Surrogate-model predictions

Calculations on K(110)/ThO$_{2}$(110) with ML-estimated r2SCAN+rVV10 (remark: this method failed a lab check: a work of adhesion's change between two substrates) yield an interfacial work of separation of 0.55 J/m².
Calculations on HfN(100) covered by WSi$_{2}$(001) with ML-estimated r2SCAN+rVV10 yield an interfacial work of separation of 3.05 J/m².
Calculations on Ta$_{2}$Si(112) covered by NdB$_{6}$(111) with ML-estimated r2SCAN+rVV10 yield an interfacial work of separation of 3.3 J/m².
With ML-estimated r2SCAN+rVV10, we obtain for R-3m KErTe2(10-14) on P63mc BeO(11-20) an interfacial work of separation of 0.47 J/m².
With ML-estimated r2SCAN+rVV10, we obtain for NdAlO$_{3}$(11$\bar{2}$0) covered by Ba$_{3}$In$_{2}$O$_{6}$(001) an interfacial work of separation of 0.97 J/m².
With ML-estimated r2SCAN+rVV10, we obtain for Si(111) covered by PdCoO$_{2}$(0001) (remark: this method failed a lab check: work of separation) an interfacial work of separation of 4.61 J/m².
With ML-estimated r2SCAN+rVV10, we obtain for HfC(100) covered by PdGe(111) an interfacial work of separation of 1.9 J/m².
Calculations on Bi$_{2}$SiO$_{5}$(100) covered by Hf$_{3}$Ge(100) with ML-estimated r2SCAN+rVV10 (remark: this method failed a lab check: work of separation) yield an interfacial work of separation of 4.44 J/m².
Calculations on ScPt(111) covered by Mo(110) with ML-estimated r2SCAN+rVV10 yield an interfacial work of separation of 3.5 J/m².
Calculations on P63/mmc Zr2InN(10-10) on P63/mmc Dy(0001) with ML-estimated r2SCAN+rVV10 yield an interfacial work of separation of 1.93 J/m².
Calculations on RbI(110) covered by tetragonal MoO$_{2}$(100) with ML-estimated r2SCAN+rVV10 (remark: this method failed a lab check: work of separation) yield an interfacial work of separation of 0.29 J/m².
With ML-estimated r2SCAN+rVV10, we obtain for Ta(100) covered by TiH$_{2}$(101) an interfacial work of separation of 3.28 J/m².